These calculated values have been blurred a little, so none is exact.

The approximate r2SCAN+rVV10 with HSE06 band edges value of the hole barrier for Fd-3m LaMg2(111) on P63/mmc MoTe2(0001) (remark: this method failed a lab check: a barrier's change between two metals on one substrate) is 0.6 eV.
Property: binding energy (positive if they attract) (between neutral defects); system: the titanium-aluminum pair (TiHf–AlZr) in Hf1 O4 Zr1 (Pc, monoclinic, alloy with ordered site occupancy); approximate HSE06 value: 0.0 eV.
Approximate r2SCAN+rVV10 with HSE06 band edges predicts the electron barrier for Fm-3m Co2FeAl(110) on R-3m Ba3As2O8(01-12) (remark: this method failed a lab check: a barrier's change between two metals on one substrate) to be about 2.26 eV.
Within approximate r2SCAN (Ansatz, on a learned potential's structure, coarse mesh), the segregation energy per defect for the Mo Σ9(221) grain boundary with a vacancy at the loose site comes to about -0.5 eV.
The approximate r2SCAN result for the segregation energy (from the interior of Si0.75Ge0.25) of Li as an interstitial at the interface of Si on Si0.75Ge0.25(001) (0.83×10¹⁴ per cm²) (remark: the alloy is an ordered stand-in) is -0.01 eV.
[approximate r2SCAN] The top of the highest hop in which the guest moves for vanadium migration by the vacancy mechanism in TiC (Fm-3m, rock-salt, on Ti's site, paired with a vacancy of Ti) (remark: The search reached its limit of time before it had tried every likely hop, so a lower path is likelier than usual; The C atoms round a vacancy of Ti can bond to each other in many ways, of which a search meets only some) is about 5.6 eV.
Result for trigonal Ge2Sb2Te5 (0001) on top of tetragonal Zr3GeO8 (001), approximate r2SCAN+rVV10 with HSE06 band edges level, valence offset (film less substrate): 3.53 eV.
Approximate r2SCAN puts the segregation energy (from the interior of GaAs) for the fluorine interstitial at the interface between Al0.5Ga0.5As and the GaAs(001) substrate (1.56×10¹⁴ cm⁻²) at -0.8 eV.
Modelling a (10-11) grain boundary in Ru with O in hole 2 and O in hole 3 with approximate r2SCAN (Ansatz, relaxing), one finds that the segregation energy per defect is -1.8 eV.
For a system consisting of the boron-aluminum pair (BMg–AlMg) in Mg1 O1 (remark: Al_Mg–B_Mg(-1) has rearranged away from the named sites; Al_Mg–B_Mg can rearrange into a lower defect), the approximate HSE06 transition level above valence band (+1/-1) is about 5.88 eV.
For the silicon-nitrogen pair (SiSc–NO) in bixbyite Sc2O3, the lowest energy found relative to the nearest pair (charge 0, 3.9 Å apart) at the approximate r2SCAN level of theory is about 0.6 eV.
We consider a film of X1-La2SiO5 (010) on cubic Li2AgSb (110), for which the approximate r2SCAN+rVV10 work of separation is about 1.46 J/m².
If approximate HSE06 is used for Zn_i migration in Ga1 P1 (q=+2), the resulting migration barrier (in all three dimensions) is about 0.28 eV.
System: Br migration by the interstitial mechanism in GeO2 (P3121, α-quartz, charge +1); functional: approximate r2SCAN; migration barrier (along [0 0 1]): about 1.03 eV.
Method: approximate r2SCAN+rVV10 with HSE06 band edges; property: hole barrier from the lower sheet into the upper; structure: Sb2Te2Se on In2Se3-tet (remark: this method failed a lab check: barrier for holes); value: -0.21 eV.
In this work, the binding energy (positive if they attract) (between neutral defects) for the zinc-tellurium pair (ZnGa–TeAs) in CuAu-I ordered InGaAs2 (P-4m2, tetragonal, alloy with ordered site occupancy) at the approximate HSE06 level is about 0.92 eV.
